Values estimated by a neural network for known or invented materials (not first-principles results).

We ran ML-HSE06 + SOC on the AlAsSb (Sb content 87.5%)/In0.8125Ga0.1875As0.5P0.5 heterojunction grown on GaSb(001) (remark: this method failed a lab check) and found that its hole barrier from the first layer into the second is 0.2 eV.
We ran ML-r²SCAN+rVV10 on TiN(001) in contact with HfO2(001) (baddeleyite type) (remark: this method failed a lab check) and found that its work of separation is 1.4 J/m².
We ran ML-HSE06 on a learned potential's paths on O vacancy migration in Ti4SnO10 (P-421m) (ion charge: -2, path: the easiest) and found that its migration barrier is 0.8 eV.
When the InGaP (In content 93.75%)/ZnMgSe (Zn content 87.5%) heterojunction grown on GaAs(001) is calculated with ML-HSE06 + SOC (remark: this method failed a lab check), the electron barrier from the first layer into the second is 0.3 eV.
When Na3InCr2Te6 (C2/m) is calculated with ML-r2SCAN meta-GGA, the hole mass is 0.6 m_e.
We ran ML-r2SCAN meta-GGA on HfTiMoNi (P4mm) and found that its bulk modulus is 164 GPa.
When amorphous Ba52Nb48 oxide is calculated with ML-r²SCAN+rVV10 (remark: a learned potential made the glass), the density is 4.9 g/cm³.
We ran ML-HSE06 hybrid DFT on the CaSi2Se5 (101) surface (Cmce) (from the bulk band edges) and found that its ionization potential is 6.3 eV.
We ran ML-r2SCAN meta-GGA on SiO2/HfO2 (amorphous, oxide dipole layer with Ge/Tc = 75/25) (remark: a learned potential made the glass; this method failed a lab check; the HfO2 is largely crystalline) and found that its threshold shift is -0.18 V.
We ran ML-r2SCAN meta-GGA on oxygen in nickel at 850 K and found that its free energy of segregation to grain boundaries is -1.3 eV.
When the dilute limit of Ti doping in Bi (C2/m) is calculated with ML-r²SCAN+rVV10, the heat of solution from its element is 0.8 eV.
When the (01-12) surface of La12Ge3Pd2Pt3Au9 (P3m1) is calculated with ML-r2SCAN meta-GGA, the work function is 3.2 eV.
When Bi3FeGe2O8 (Pmc21) is calculated with ML-HSE06, on the structure from r²SCAN+U, the electronic permittivity is 5.5.
We ran ML-r2SCAN meta-GGA on HoGa3 (R-3m) (remark: 4f levels left out) and found that its estimated band gap is 0.0 eV.
We ran an ML model of a dielectric-dependent hybrid + SOC on β-Al0.75In0.25GaO3/β-Al0.5In0.25Ga1.25O3 on β-Al0.5Ga1.5O3(−201) (remark: this method failed a lab check) and found that its electron barrier from the first layer into the second is -0.2 eV.
We ran ML-r2SCAN meta-GGA on the LiNd4Ge4 (210) surface (Pnma) and found that its work function is 3.2 eV.